Machine-learning estimates, not calculations

At the ML-HSE06 level, the nearest-neighbour pair of Na at an interstitial site and Na at an interstitial site in 2H-AlN shows a complex binding energy for total charge +2 of -0.38 eV. According to estimated HSE06, the B-on-Si substitution as a nearest neighbour of Ga at a site normally held by O in quartz (SiO2) (space group P3221) has a neutral complex dissociation energy of 4.72 eV. According to ML-predicted HSE06, Nb on Mg's site next to S on O's site in MgO (space group Fm-3m) has a fixed-charge binding energy (q = +1) of 0.37 eV. According to surrogate HSE06, the As_Ge-Mg_Ge pair in rutile GeO2 has a binding energy for all-neutral constituents of 3.71 eV. At the estimated HSE06 level, a nearest-neighbor pair of an extra, interstitial Be atom and a vacant Te site in zinc-blende CdTe (space group F-43m) shows a neutral complex dissociation energy of 0.98 eV. According to ML-predicted HSE06, the Be_Hf-Nb_Hf complex in monoclinic HfO2 (space group P21/c) has a neutral binding energy of 2.86 eV. According to ML-predicted HSE06, K on Ga's site next to Zn on Ga's site in wurtzite GaN has a binding energy when E_F lies at mid-gap of -0.28 eV. At the estimated HSE06 level, a complex of substitutional Cl on the O site and substitutional Ta on the Al site at nearest-neighbour separation in alpha-Al2O3 (space group R-3c) shows a E_B (neutral) of 1.91 eV. At the ML-predicted HSE06 level, the Mg_Hf-V_O pair in hafnon (HfSiO4) shows a defect-pair binding energy for Mg_Hf(0) + v_O(+2) → Mg_Hf–v_O(+2) of 1.11 eV. At the ML-HSE06 level, Na at an interstitial site in the first coordination shell of N on the Si sublattice in diamond cubic Si (space group Fd-3m) shows a binding energy with the Fermi level at the valence band's top of -0.16 eV. At the surrogate HSE06 level, the As_O-Cr_i complex in rutile (TiO2) shows a defect-pair binding energy for As_O(+3) + Cr_i(+2) → As_O–Cr_i(+5) of 0.28 eV. At the ML-HSE06 level, Ga on Zn's site next to interstitial Li in wurtzite ZnO (space group P63mc) shows a binding energy for E_F pinned at the conduction band's bottom of -0.56 eV. According to ML-estimated HSE06, cadmium substituting for tin next to potassium replacing a tin atom in tetragonal SnO has an equilibrium binding energy at mid-gap of 0.12 eV. According to ML-predicted HSE06, an empty Ti lattice site in the first coordination shell of substitutional Si on the Ti site in tetragonal SrTiO3 has a pair binding energy at total charge -4 of 0.19 eV. According to surrogate HSE06, the In_Zr-Si_Zr pair in monoclinic ZrO2 has a reaction energy gain for In_Zr(-1) + Si_Zr(-1) → In_Zr–Si_Zr(-2) of 0.12 eV. According to ML-predicted HSE06, an As atom occupying a Si site paired with Bi replacing a Si atom in 4H-SiC has a defect-pair binding energy for As_Si(+1) + Bi_Si(+1) → As_Si–Bi_Si(+2) of -0.44 eV. At the estimated HSE06 level, a nearest-neighbor pair of a H interstitial and substitutional Sc on the In sublattice in In0.5Ga0.5As, with In and Ga in alternate (001) planes (the real alloy is mostly random) shows a binding energy of the neutral pair of 0.15 eV. At the ML-estimated hybrid DFT (HSE06) level, a substitutional Pt dopant adjacent to a substitutional vanadium dopant in diamond-cubic Ge (space group Fd$\bar{3}$m, no. 227) shows a complex binding energy (E$_{F}$ at the VBM, energy released on pairing) of 0.55 eV. At the ML-HSE06 level, the Se_N-O_i complex in bulk hexagonal BN shows a binding energy with the Fermi level at the conduction band's bottom of 2.38 eV. At the estimated HSE06 level, Ga at a site normally held by Si next to Ag substituting for Si in zinc-blende SiGe (space group F-43m) (an ordered alloy) shows a binding energy (positive if they attract) (between neutral defects) of 0.28 eV. At the surrogate HSE06 level, the I_O-Ta_Sc complex in cubic Sc2O3 (space group Ia-3) shows a fixed-charge binding energy for I_O(0) + Ta_Sc(0) → I_O–Ta_Sc(0) of 1.14 eV. According to estimated HSE06, the Hf_Si-Na_i pair in β-Si3N4 has a binding energy for E_F pinned at mid-gap of 0.25 eV. At the ML-predicted HSE06 level, the 1NN complex of P occupying one As site with the Si_Ga substitutional defect in ZB GaAs shows a Fermi-level-dependent binding energy at mid-gap of -0.04 eV. At the ML-HSE06 level, the Fe_Zn-V_O complex in crystalline InGaZnO4, with Ga and Zn ordered in rows shows a defect-pair binding energy for Fe_Zn(0) + v_O(0) → Fe_Zn–v_O(0) of 0.19 eV. According to surrogate HSE06, the Be_i-Be_i pair in fluorite CeO2 has a binding energy of the pair in charge state +2 of 0.77 eV. According to estimated HSE06, In on the Zr site next to a Na interstitial in HfZrO4 (space group Pc) (an ordered alloy) has a stabilization energy of the pair in In_Zr(0) + Na_i(+1) → In_Zr–Na_i(+1) of 0.2 eV. According to ML-predicted HSE06, Sb occupying one Ga site directly beside the C_Ga substitutional defect in monoclinic Ga2O3 has a pair binding energy at total charge +3 of -0.04 eV. At the surrogate HSE06 level, the W_Sn-H_i complex in cassiterite (SnO2) shows a binding energy at E_F = the conduction band's bottom of 0.19 eV. At the ML-estimated HSE06 level, the indium vacancy beside oxygen replacing a phosphorus atom in zinc-blende InP (space group F-43m) shows a fixed-charge binding energy (q = -1) of 1.75 eV. At the ML-HSE06 level, Al-site Mg paired with vanadium at an interstitial site in rhombohedral lanthanum aluminate shows a binding energy of the complex for (Mg_Al–vanadium_i)⁺ from Mg_Al⁻ + vanadium_i²⁺ (energy released on pairing) of 0.63 eV. According to ML-estimated HSE06, a single Cu atom replacing W paired with one Te atom in place of a host S atom at nearest-neighbour distance in tungstenite (WS2) (space group P63/mmc) has a binding energy of the neutral pair of 0.55 eV.